Calculated results with some random noise added

approximate HSE06 predicts that an In atom occupying a Hf lattice site complexed with a Ca atom occupying a Hf lattice site in monoclinic HfO₂ (space group #14) (remark: the host may rearrange around Ca_Hf–In_Hf(0); the host may rearrange around Ca_Hf(0)) has a binding energy (isolated defects minus complex) for (Ca(Hf)–In(Hf))⁰ from Ca(Hf)⁰ + In(Hf)⁰ of 0.85 eV.